These calculated values have been blurred a little, so none is exact.

At the approximate r²SCAN+rVV10 with HSE06 band edges level, the n-type barrier height for Pd(111) in contact with Ta₃N₅(110) is about 0.9 eV.
In the case of an YH₂ contact to InP(001) (remark: this method failed its lab check), the n-type barrier height from approximate r²SCAN with HSE06 band edges is about -0.30 eV.
Our approximate r²SCAN+rVV10 with HSE06 band edges estimate of the n-type barrier height for monolayer α-In₂Se₃ (tetrahedral In down) on an Ag(111) electrode (remark: this method failed a lab check: a barrier's change between two contacts, against spectra) is about 0.57 eV.
The n-type barrier height obtained with approximate r²SCAN+rVV10 with HSE06 band edges for LiTaO₃(11-20) (R3c) contacted by Zr₂Ni(101) (I4/mcm) (remark: this method failed a lab check: a barrier's change between two metals on one substrate) is 0.26 eV.
As for a TiAl₃ contact to ZnO(10-10) (remark: this method failed its lab check), the n-type barrier height with approximate r²SCAN with HSE06 band edges comes out at about 0.20 eV.
Our approximate r²SCAN+rVV10 with HSE06 band edges estimate of the n-type barrier height for BAs(111)B (F-43m) contacted by Rh₂P(111) (Fm-3m) (remark: this method failed a lab check: a barrier's change between two metals on one substrate) is 1.62 eV.
The short answer is that the approximate r²SCAN+rVV10 with HSE06 band edges n-type barrier height for TiAl(101) in contact with CaF₂(111) is about 2.6 eV.
For a WB₂ contact to H-terminated diamond(001) (remark: this method failed its lab check), the n-type barrier height expected from approximate r²SCAN with HSE06 band edges is about 5.5 eV.
At the approximate r²SCAN with HSE06 band edges level, the n-type barrier height for ErAs on InAs(001) (remark: this method failed a lab check: a barrier's change between two contacts on one III–V crystal; this method failed a lab check: a barrier's change between two nitrides or other such compounds on Si or Ge; 4f levels left out) is -0.51 eV.
Approximate r²SCAN+rVV10 with HSE06 band edges predicts the n-type barrier height for InPO₄(001) (Cmcm) contacted by Hf₂Te(001) (C2/m) (remark: this method failed a lab check: a barrier's change between two metals on one substrate) to be 1.5 eV.
Within the approximate r²SCAN+rVV10 with HSE06 band edges approximation, the n-type barrier height for AgInSe₂(110) (I-42d) contacted by Co(10-11) (P6₃/mmc) (remark: this method failed a lab check: a barrier's change between two metals on one substrate) takes the value -0.09 eV.
For a system consisting of Au(111) in contact with rutile-structured GeO₂(110), the approximate r²SCAN+rVV10 with HSE06 band edges n-type barrier height is 0.5 eV.
Based on approximate r²SCAN with HSE06 band edges, the n-type barrier height for a Ti₂N contact to AlN(000-1) (remark: this method failed its lab check) is estimated at 1.84 eV.
